# Predictions of a model fitted to DFT for possibly hypothetical materials

amorphous Si₁₆Sb₅₁S₃₃ (at.%) by ML-r2SCAN+rVV10 (remark: a learned potential made the glass) → formation energy per atom -0.22 eV atom⁻¹
amorphous Ta66Ti20Fe14 oxide by ML-r2SCAN+rVV10 (remark: a learned potential made the glass) → formation energy per atom -2.99 eV atom⁻¹
amorphous Bi₂O₃–La₂O₃–TeO₂ (41.4 mol% Bi₂O₃, 38.7 mol% La₂O₃, 19.8 mol% TeO₂) by ML-r2SCAN+rVV10 (remark: a learned potential made the glass) → formation energy per atom -2.31 eV atom⁻¹
amorphous Ir83B13Cr4 by ML-r²SCAN (remark: a learned potential made the glass) → formation energy per atom 0.06 eV atom⁻¹
amorphous Al51Si30N19 at 1.946 g/cm³ by ML-r2SCAN+rVV10 (remark: a learned potential made the glass) → formation energy per atom -0.24 eV atom⁻¹
amorphous Al₂O₃–Bi₂O₃ (59 mol% Al₂O₃, 41 mol% Bi₂O₃) by ML-r2SCAN+rVV10 (remark: a learned potential made the glass) → formation energy per atom -2.44 eV atom⁻¹
amorphous W₇₇Y₂₃ (at.%) by ML-r²SCAN (remark: a learned potential made the glass) → formation energy per atom 0.49 eV atom⁻¹
amorphous B₇₉O₈H₁₃ (at.%, 2.153 g/cc) by ML-r2SCAN+rVV10 (remark: a learned potential made the glass) → formation energy per atom -0.12 eV atom⁻¹
amorphous Ge₅As₂₂Te₄₃Se₃₀ (at.%) by ML-r2SCAN+rVV10 (remark: a learned potential made the glass) → formation energy per atom 0.04 eV atom⁻¹
amorphous Mo13Se87 by ML-r2SCAN+rVV10 (remark: a learned potential made the glass) → formation energy per atom -0.14 eV atom⁻¹
amorphous TiO₂–Nb₂O₅ (79.5 mol% TiO₂, 20.5 mol% Nb₂O₅) by ML-r2SCAN+rVV10 (remark: a learned potential made the glass) → formation energy per atom -3.13 eV atom⁻¹
amorphous Sc₀.₅₁Zr₀.₄₉O₁.₅N₀.₁₇ by ML-r2SCAN+rVV10 (remark: a learned potential made the glass) → formation energy per atom -3.50 eV atom⁻¹
amorphous La51Hf31Y18 oxynitride with 50% N by ML-r2SCAN+rVV10 (remark: a learned potential made the glass) → formation energy per atom -2.62 eV atom⁻¹
amorphous Ge39As10Ta51 by ML-r2SCAN+rVV10 (remark: a learned potential made the glass) → formation energy per atom -0.11 eV atom⁻¹
amorphous Ca₂₅C₄₁H₃₄ (at.%, 2.288 g/cc) by ML-r2SCAN+rVV10 (remark: a learned potential made the glass) → formation energy per atom -0.29 eV atom⁻¹
amorphous Ge₃₅Sb₁₇Se₄₈ (at.%) by ML-r2SCAN+rVV10 (remark: a learned potential made the glass) → formation energy per atom -0.10 eV atom⁻¹
amorphous Al56B44 oxynitride with 24% N by ML-r2SCAN+rVV10 (remark: a learned potential made the glass) → formation energy per atom -2.44 eV atom⁻¹
amorphous Ge₁₂Sb₄₁Te₃₄S₁₃ (at.%) by ML-r2SCAN+rVV10 (remark: a learned potential made the glass) → formation energy per atom 0.00 eV atom⁻¹
amorphous Ga₂₉Ge₇₁ (at.%) by ML-r²SCAN (remark: a learned potential made the glass) → formation energy per atom 0.17 eV atom⁻¹
amorphous Sb16Ge36Te48 by ML-r2SCAN+rVV10 (remark: a learned potential made the glass) → formation energy per atom 0.07 eV atom⁻¹
amorphous Ta₂O₅–CaO (83.5 mol% Ta₂O₅, 16.5 mol% CaO) by ML-r2SCAN+rVV10 (remark: a learned potential made the glass) → formation energy per atom -3.07 eV atom⁻¹
amorphous Ga64Co19Ca17 oxide by ML-r2SCAN+rVV10 (remark: a learned potential made the glass) → formation energy per atom -2.19 eV atom⁻¹
amorphous B₂O₃–MgO–TiO₂ (28.2 mol% B₂O₃, 44.9 mol% MgO, 26.9 mol% TiO₂) by ML-r2SCAN+rVV10 (remark: a learned potential made the glass) → formation energy per atom -2.87 eV atom⁻¹
amorphous Sb₅₀Ga₂₅S₂₅ by ML-r2SCAN+rVV10 (remark: a learned potential made the glass) → formation energy per atom -0.19 eV atom⁻¹